Machine-learned estimates follow: all values approximate what the named method would give, and none is a calculation or measurement. Some random noise has been added.

The table lists the ML-estimated HSE06 neutral-pair binding energy (positive when the pair is more stable than its separate neutral parts) for one B atom in an interstitial position and substitutional Ag side by side in germanium as 2.5 eV.
Property: binding energy (drop in energy from two distant neutral defects to one neutral pair); system: an extra Mn atom between lattice sites paired with substitutional In on the Si site at nearest-neighbour distance in silicon; ML-estimated HSE06 value: 1.40 eV.
The ML-estimated HSE06 data give the attachment energy (one extra neutral interstitial joining a neutral cluster, positive if bound) for a vacant site bordered by three Zn in substitutional positions in Ge (Fd-3m) with interstitial Mn attached as about 2.2 eV.
For the Ru_Si substitutional defect directly beside the Nb interstitial in SiGe, ordered as zinc blende (the real alloy is random), the binding energy (separated minus paired, all defects neutral) at the ML-estimated HSE06 level of theory is 1.53 eV.
Q: What is the ML-estimated HSE06 association energy (energy released on pairing, with all species neutral) for S at an interstitial site and C at a site normally held by Si in adjacent positions in the SiGe, ordered as zinc blende (the real alloy is random) lattice? A: 0.88 eV.
Turning to an extra Cl atom between lattice sites and the Na interstitial on neighbouring sites in silicon (remark: all defects neutral), the ML-estimated HSE06 defect-defect binding energy amounts to 1.4 eV.
The ML-estimated HSE06 result for the pair binding strength (energy by which the neutral pair lies below its separate neutral constituents) of Cd on the Ge sublattice and the Ge vacancy on neighbouring sites in SiGe, ordered as zinc blende (the real alloy is random) is 2.3 eV.
Result for a defect pair in SiGe, ordered as zinc blende (the real alloy is random) with the Ta interstitial next to substitutional H on the Ge site, ML-estimated HSE06 level, pairing energy (isolated neutral defects minus neutral pair, positive if bound): 2.4 eV.
Density functional theory with ML-estimated HSE06 puts the complex binding energy (sum of the two neutral formation energies minus that of the neutral pair) for an interstitial Cr atom and a single Y atom replacing Si in adjacent positions in the silicon lattice at about 2.0 eV.
With exchange and correlation described by ML-estimated HSE06, the pair binding energy (energy of the isolated neutral defects minus that of the neutral pair) for Cu substituting for Si in the first coordination shell of substitutional Ag on the Si site in SiGe, ordered as zinc blende (the real alloy is random) is 0.6 eV.
For the complex formed when the Pt_i defect joins the vacancy-centred Bi2V cluster in silicon (remark: all defects neutral), the ML-estimated HSE06 incremental interstitial binding energy is 2.6 eV.
Going by ML-estimated HSE06, the binding energy (drop in energy from two distant neutral defects to one neutral pair) for a pair of adjacent defects in silicon comprising an interstitial Al atom and substitutional La should be 2.89 eV.
The value we adopt for the ML-estimated HSE06 defect-defect binding energy of the nearest-neighbour pair of S at a site normally held by Ge and the Au_i defect in Ge (remark: all defects neutral) is 1.59 eV.
With exchange and correlation described by ML-estimated HSE06, the pair binding strength (energy by which the neutral pair lies below its separate neutral constituents) for the Y-on-Si substitution and an interstitial C atom on neighbouring sites in SiGe, ordered as zinc blende (the real alloy is random) is 1.8 eV.
